Compound, Space group, System, Method, Remark, Result
NiSb2(110) on a Pd2O3(010) (Fdd2) substrate, -, -, ML-r2SCAN+rVV10 with HSE06 band edges, this method failed a lab check, electron barrier height 0.54 eV
AgSe4Sn3, I4/mmm, (001) surface, an ML model of the study of adsorption in HSE06 (starting from r2SCAN's structures), -, adsorption energy E_ads of O at the HSE06 level 1.70 eV
In8GaSn2, Immm, -, ML-r2SCAN, -, plasma frequency 6.64 eV
"a-Si–Ti–K–O (17.1 at.% Si, 15.4 at.% Ti, 1.7 at.% K and 65.8 at.% O)", -, -, ML-r2SCAN, a learned potential made the glass, static dielectric constant 9.1
skutterudite P3Rh, -, missing rhodium atom, ML-r2SCAN with HSE06 band edges, further charges may be stable, (0/-) level relative to the valence band maximum 0.00 eV
"Zn0.8125Mg0.1875S0.3125Se0.6875–Sn0.03125Ge0.96875 heterointerface, pseudomorphic on Si0.0625Ge0.9375(001)", -, -, ML-HSE06+SOC, this method failed a lab check, valence band offset (Zn0.8125Mg0.1875S0.3125Se0.6875 relative to Ge0.96875Sn0.03125) -1.83 eV
Ba8Br3Cl3In2Sb4, P1, "neutral missing chlorine atom, Cl-rich limit", ML-r2SCAN+rVV10, -, formation enthalpy 4.67 eV
amorphous Si70Al19Zr11 oxide, -, -, ML-r2SCAN with HSE06's shift, a learned potential made the glass; this method failed a lab check, estimated E_g (Tauc) 5.91 eV
O4PtSi, P-31m, (20-21) surface, ML-r2SCAN, -, VBM depth below vacuum 6.95 eV
a-Ba0.9Sc0.1O1.05/Si interface, -, -, ML-r2SCAN with hybrid band edges, a learned potential made the glass; this method failed a lab check, "conduction band offset (CBO, Ba0.9Sc0.1O1.05 minus Si) 0.85 eV"
H8MnO6P2Te4, C2/c, -, ML-r2SCAN+U+rVV10 and HSE06, -, ε_s 7.8
CaTiO3, R-3c, -, ML-HSE06, -, electronic part of the relative permittivity (ε_el) 5.02
"LaSc0.75Al0.25O3–CaSnO3 heterointerface, pseudomorphic on La0.5Bi0.5ScO3(001)", -, -, an ML model of a dielectric-dependent hybrid+SOC, this method failed a lab check, conduction band offset (CaSnO3 relative to LaAl0.25Sc0.75O3) -2.35 eV
FePt3Si4Y2, P-4m2, -, ML-r2SCAN, -, plasma frequency 2.76 eV
Ni3Si/3C-SiC(110) contact, -, -, ML-r2SCAN with HSE06 band edges, this method failed a lab check, electron barrier height 0.64 eV
NbO7Zr2, Ibam, -, ML-HSE06, -, estimated band gap E_g 0.47 eV